A fitted model's guesses for possibly hypothetical materials.

crystal & functional & remark & result \\
\hline
junction between Cd$_{0.9375}$Zn$_{0.0625}$Te and Mg$_{0.6875}$Hg$_{0.3125}$Te, coherently strained to (001)-oriented In$_{0.5625}$Al$_{0.4375}$Sb & ML-HSE06 + spin-orbit coupling & this method failed a lab check & valence band step from Hg$_{0.3125}$Mg$_{0.6875}$Te to Zn$_{0.0625}$Cd$_{0.9375}$Te 0.3 eV \\
junction between Ga$_{0.625}$In$_{0.375}$As and Mg$_{0.0625}$Zn$_{0.9375}$Se, coherently strained to (001)-oriented GaAs & ML-HSE06 + spin-orbit coupling & this method failed a lab check & valence band step from Zn$_{0.9375}$Mg$_{0.0625}$Se to In$_{0.375}$Ga$_{0.625}$As 1.1 eV \\
junction between GaAs and Al$_{0.25}$Ga$_{0.75}$As$_{0.25}$P$_{0.75}$, coherently strained to (001)-oriented Si$_{0.5}$Ge$_{0.5}$ & ML-HSE06 + spin-orbit coupling & this method failed a lab check & valence band step from Al$_{0.25}$Ga$_{0.75}$As$_{0.25}$P$_{0.75}$ to GaAs 0.5 eV \\
junction between In$_{0.4375}$Al$_{0.5625}$As$_{0.8125}$P$_{0.1875}$ and Ge, coherently strained to (110)-oriented InP & ML-HSE06 + spin-orbit coupling & this method failed a lab check & valence band step from Ge to In$_{0.4375}$Al$_{0.5625}$As$_{0.8125}$P$_{0.1875}$ -1.0 eV \\
junction between Al$_{0.1875}$Ga$_{0.8125}$As$_{0.625}$P$_{0.375}$ and MgSe$_{0.75}$S$_{0.25}$, coherently strained to (110)-oriented InP & ML-HSE06 + spin-orbit coupling & this method failed a lab check & valence band step from MgS$_{0.25}$Se$_{0.75}$ to Al$_{0.1875}$Ga$_{0.8125}$As$_{0.625}$P$_{0.375}$ 1.9 eV \\
junction between AlSb$_{0.5625}$As$_{0.4375}$ and In$_{0.1875}$Al$_{0.375}$Ga$_{0.4375}$As, coherently strained to (001)-oriented Al$_{0.0625}$Ga$_{0.9375}$As & ML-HSE06 + spin-orbit coupling & this method failed a lab check & valence band step from In$_{0.1875}$Al$_{0.375}$Ga$_{0.4375}$As to AlAs$_{0.4375}$Sb$_{0.5625}$ 0.4 eV \\
junction between Mg$_{0.6875}$Hg$_{0.3125}$S and Ga$_{0.8125}$In$_{0.1875}$As, coherently strained to (001)-oriented GaAs & ML-HSE06 + spin-orbit coupling & this method failed a lab check & valence band step from In$_{0.1875}$Ga$_{0.8125}$As to Hg$_{0.3125}$Mg$_{0.6875}$S -1.7 eV \\
junction between Cd$_{0.4375}$Zn$_{0.5625}$Se and In$_{0.1875}$Al$_{0.8125}$As$_{0.5625}$Sb$_{0.4375}$, coherently strained to (001)-oriented GaAs & ML-HSE06 + spin-orbit coupling & this method failed a lab check & valence band step from In$_{0.1875}$Al$_{0.8125}$As$_{0.5625}$Sb$_{0.4375}$ to Zn$_{0.5625}$Cd$_{0.4375}$Se -1.2 eV \\
junction between AlN and In$_{0.25}$Al$_{0.625}$Ga$_{0.125}$N, coherently strained to (0001)-oriented AlN & ML-HSE06 + spin-orbit coupling & this method failed a lab check & valence band step from In$_{0.25}$Al$_{0.625}$Ga$_{0.125}$N to AlN -0.7 eV \\
In0.5Al0.5As/CdS0.5625Se0.4375 on GaSb(110) & ML-HSE06 + spin-orbit coupling & this method failed a lab check & valence band step from CdS$_{0.5625}$Se$_{0.4375}$ to In$_{0.5}$Al$_{0.5}$As 0.9 eV \\
junction between In$_{0.0625}$Al$_{0.4375}$Ga$_{0.5}$P and GaAs, coherently strained to (001)-oriented AlAs & ML-HSE06 + spin-orbit coupling & this method failed a lab check & valence band step from GaAs to In$_{0.0625}$Al$_{0.4375}$Ga$_{0.5}$P -0.6 eV \\
junction between In$_{0.0625}$Ga$_{0.9375}$As$_{0.75}$Sb$_{0.25}$ and Al$_{0.5}$Ga$_{0.5}$As$_{0.375}$Sb$_{0.625}$, coherently strained to (001)-oriented In$_{0.875}$Al$_{0.125}$As & ML-HSE06 + spin-orbit coupling & this method failed a lab check & valence band step from Al$_{0.5}$Ga$_{0.5}$As$_{0.375}$Sb$_{0.625}$ to In$_{0.0625}$Ga$_{0.9375}$As$_{0.75}$Sb$_{0.25}$ 0.2 eV \\
junction between Ga$_{0.9375}$Al$_{0.0625}$As and Al$_{0.875}$In$_{0.125}$P, coherently strained to (001)-oriented Al$_{0.0625}$Ga$_{0.9375}$As & ML-HSE06 + spin-orbit coupling & this method failed a lab check & valence band step from In$_{0.125}$Al$_{0.875}$P to Al$_{0.0625}$Ga$_{0.9375}$As 0.8 eV \\
junction between AlSb$_{0.5625}$As$_{0.4375}$ and In$_{0.75}$Ga$_{0.25}$As$_{0.5}$P$_{0.5}$, coherently strained to (001)-oriented GaSb & ML-HSE06 + spin-orbit coupling & this method failed a lab check & valence band step from In$_{0.75}$Ga$_{0.25}$As$_{0.5}$P$_{0.5}$ to AlAs$_{0.4375}$Sb$_{0.5625}$ 0.1 eV \\
junction between Al$_{0.875}$Ga$_{0.125}$As$_{0.8125}$P$_{0.1875}$ and InP$_{0.375}$As$_{0.625}$, coherently strained to (001)-oriented GaAs & ML-HSE06 + spin-orbit coupling & this method failed a lab check & valence band step from InAs$_{0.625}$P$_{0.375}$ to Al$_{0.875}$Ga$_{0.125}$As$_{0.8125}$P$_{0.1875}$ -0.7 eV \\
In0.3125Ga0.6875As/In0.125Ga0.875As0.3125Sb0.6875 on AlSb(110) & ML-HSE06 + spin-orbit coupling & this method failed a lab check & valence band step from In$_{0.125}$Ga$_{0.875}$As$_{0.3125}$Sb$_{0.6875}$ to In$_{0.3125}$Ga$_{0.6875}$As -0.3 eV \\
Al0.9375Ga0.0625As/In0.5Al0.5As0.0625P0.9375 on GaAs(001) & ML-HSE06 + spin-orbit coupling & this method failed a lab check & valence band step from In$_{0.5}$Al$_{0.5}$As$_{0.0625}$P$_{0.9375}$ to Al$_{0.9375}$Ga$_{0.0625}$As 0.2 eV \\
junction between In$_{0.1875}$Ga$_{0.8125}$P$_{0.8125}$Sb$_{0.1875}$ and ZnTe$_{0.1875}$Se$_{0.8125}$, coherently strained to (001)-oriented AlSb & ML-HSE06 + spin-orbit coupling & this method failed a lab check & valence band step from ZnSe$_{0.8125}$Te$_{0.1875}$ to In$_{0.1875}$Ga$_{0.8125}$P$_{0.8125}$Sb$_{0.1875}$ 0.6 eV \\
junction between Ga$_{0.375}$Al$_{0.625}$N and Mg$_{0.25}$Cd$_{0.125}$Zn$_{0.625}$O, coherently strained to (0001)-oriented In$_{0.3125}$Ga$_{0.6875}$N & ML-HSE06 + spin-orbit coupling & this method failed a lab check & valence band step from Mg$_{0.25}$Cd$_{0.125}$Zn$_{0.625}$O to Al$_{0.625}$Ga$_{0.375}$N 0.0 eV \\
junction between Al$_{0.375}$In$_{0.625}$As and InSb$_{0.3125}$P$_{0.6875}$, coherently strained to (001)-oriented GaAs & ML-HSE06 + spin-orbit coupling & this method failed a lab check & valence band step from InP$_{0.6875}$Sb$_{0.3125}$ to In$_{0.625}$Al$_{0.375}$As -0.5 eV \\
junction between Ga$_{0.5}$In$_{0.5}$P and Al$_{0.75}$Ga$_{0.25}$As$_{0.875}$Sb$_{0.125}$, coherently strained to (001)-oriented In$_{0.5625}$Al$_{0.4375}$P & ML-HSE06 + spin-orbit coupling & this method failed a lab check & valence band step from Al$_{0.75}$Ga$_{0.25}$As$_{0.875}$Sb$_{0.125}$ to In$_{0.5}$Ga$_{0.5}$P -0.3 eV \\
junction between In$_{0.5}$Al$_{0.1875}$Ga$_{0.3125}$As and Ga$_{0.125}$In$_{0.875}$As, coherently strained to (001)-oriented AlSb & ML-HSE06 + spin-orbit coupling & this method failed a lab check & valence band step from In$_{0.875}$Ga$_{0.125}$As to In$_{0.5}$Al$_{0.1875}$Ga$_{0.3125}$As 0.0 eV \\
junction between In$_{0.9375}$Al$_{0.0625}$As$_{0.5625}$P$_{0.4375}$ and Al$_{0.625}$In$_{0.375}$P, coherently strained to (001)-oriented MgS$_{0.75}$Te$_{0.25}$ & ML-HSE06 + spin-orbit coupling & this method failed a lab check & valence band step from In$_{0.375}$Al$_{0.625}$P to In$_{0.9375}$Al$_{0.0625}$As$_{0.5625}$P$_{0.4375}$ 0.5 eV \\
junction between Al$_{0.6875}$In$_{0.3125}$As and In$_{0.3125}$Al$_{0.6875}$As$_{0.75}$Sb$_{0.25}$, coherently strained to (001)-oriented InP & ML-HSE06 + spin-orbit coupling & this method failed a lab check & valence band step from In$_{0.3125}$Al$_{0.6875}$As$_{0.75}$Sb$_{0.25}$ to In$_{0.3125}$Al$_{0.6875}$As -0.3 eV \\